| Formula | Space group | System | Theory | Result |
|---|---|---|---|---|
| tetragonal Nb2Al7Zn2Ga8 | I4/mmm, tetragonal | - | ML-DFT-r2SCAN | universal anisotropy index A^U 0.51 |
| hexagonal GaCuSb | P63/mmc, hexagonal | - | ML-r2SCAN+rVV10 | optical absorption per unit volume of a small spherical particle in water between 400 and 700 nm 8.11 μm²/μm³ |
| tetragonal HfV2Nb5 | I4/mmm, tetragonal | - | ML-DFT-r2SCAN | shear-wave speed c_s 1.84 km s⁻¹ |
| orthorhombic Ni(BF4)F | Pnma, orthorhombic | - | ML-r2SCAN+U | energy offset of the next same-spin conduction band 0.01 eV |
| hexagonal ScAlAg | P-62m, hexagonal | - | ML-DFT-r2SCAN | cell volume per atom 18.8 Å^3/atom |
| rhombohedral mercury gallium sulfide | R-3m, rhombohedral | at 300 K | ML-r2SCAN+rVV10 | percentage contribution of tunneling to thermal conductivity 2.9 |
| LaIn5I8 | I-4 | - | ML-r2SCAN+rVV10 | hydrostatic pressure coefficient of the energy gap -134 meV/GPa |
| cubic NCoNiZn | F-43m, cubic | - | ML-DFT-r2SCAN | reflectance at the dip 40.2 % |